Approximate values from a learned model for materials that may not exist.

- CsTlZrF6 (space group P-31c): ML-DFT (r2SCAN) electron effective mass m_n* (density of states) 1.6 m_0
- La2CuInS4 (space group Cmcm): ML-r2SCAN+rVV10 m_h* along c 1.1 m_0